# Values estimated by a neural network (not simulated directly)

rhombohedral Y2C(0001) on a trigonal Mg4Ta2O9(0001) substrate by ML-r2SCAN+rVV10 with HSE06 band edges (remark: this method failed a lab check) -> barrier height ΦBn 0.58 eV
La3Yb3Sn3TeRu [P21/m] by ML-r2SCAN -> room-temperature resistivity 129 μΩ-cm
intermetallic Sc5Ga2Mo3 [R-3m] by ML-r2SCAN (remark: without LO-TO splitting) -> highest phonon wavenumber at q = 0 (without LO–TO splitting) 268 cm^-1
tetragonal double perovskite Sr2GaSbO6, Mg on the Ga site by ML-r2SCAN with HSE06 band edges (remark: further charges may be stable) -> transition level ε(1-/0) measured from the VBM 0.64 eV